# Neural-network predictions for possibly hypothetical materials

When B2O3(01-11) (P3121) with a NbFeSb(110) (F-43m) overlayer is calculated with ML-r2SCAN+rVV10 with HSE06 band edges, the barrier height for holes going from NbFeSb to B2O3 is 4.61 eV.